| Crystal | Space group | Case | Functional | Remark | Result |
|---|---|---|---|---|---|
| rhombohedral Mg3MnNi8(01-18) surface | R3m, No. 160 | - | ML-DFT-r2SCAN | - | work function 4.15 eV |
| orthorhombic SrLu2O4 | Cmcm, No. 63 | - | ML-PBE0 | without LO-TO splitting | highest zone-center phonon frequency 615 cm-1 |
| LaNi2Hf2 | I4/mmm | - | ML-DFT-r2SCAN | - | phonon-limited resistivity at 300 K 33.6 μΩ cm |
| tetragonal Sr2Rh3GaGe4 | P-4m2, No. 115 | - | ML-DFT-r2SCAN | - | plasma frequency 4.38 eV |
| tetragonal AlVO4 | I4_1/amd, No. 141 | vacancy-mediated aluminum self-diffusion, ion charge: 3, path: the easiest | ML-HSE06 on a learned potential's paths | - | migration barrier 1.74 eV |
| crystalline Mo3Ru on amorphous Al2O3 | - | - | ML-DFT-r2SCAN | a learned potential made the glass; this method failed a lab check | effective work function 4.35 eV |
| monoclinic KSrI3 | P2/c, No. 13 | - | ML-DFT-r2SCAN | - | formation energy -1.84 eV/atom |
| CaAl2ThO6 | Pmc21 | - | ML-DFT-r2SCAN | - | formation energy -3.58 eV/atom |
| monoclinic Ca8IrAu2 | C2/m, No. 12 | - | ML-DFT-r2SCAN | - | plasma frequency 2.57 eV |
| monoclinic LiCaYS3 | C2/m, No. 12 | neutral yttrium monovacancy, Y-rich limit | ML-DFT-r2SCAN | - | formation energy 9.50 eV |
| orthorhombic LaY2Mg3Ir2Pd | Amm2, No. 38 | - | ML-DFT-r2SCAN | - | plasma frequency 2.93 eV |
| monoclinic SrMg2Zn9O12(001) surface | P2/c, No. 13 | - | an ML model of the study of adsorption in HSE06 (starting from r²SCAN+rVV10's structures) | - | adsorption energy of O by HSE06 3.23 eV |
| amorphous Si94Mg6 oxynitride with 18% N | - | - | ML-r²SCAN+rVV10 | a learned potential made the glass | density 2.44 g/cm³ |
| I dissolved in Pt at 400 K | - | - | ML-DFT-r2SCAN | - | free energy of segregation to grain boundaries -1.11 eV |
| hexagonal NaBaPtH3 | P6_3/mmc, No. 194 | - | ML-r²SCAN+rVV10 | - | bulk modulus 38.0 GPa |
| trigonal SrMn2As2 | P-3m1, No. 164 | pair of Sr_Mn and Mn_Sr antisite defects, charge: 0 | ML-DFT-r2SCAN | - | energy to exchange two nearby atoms 3.12 eV |